Output of a DFT surrogate for known or invented materials.

monoclinic Ba6ZnGa3 (space group P21/m) by ML-r²SCAN => ω_p 1.37 eV
tetragonal Ga4Sb3As (space group I-42m), at 300 K by ML-r²SCAN+rVV10 => κ_lat without phonon-isotope scattering 23.1 W/(m K)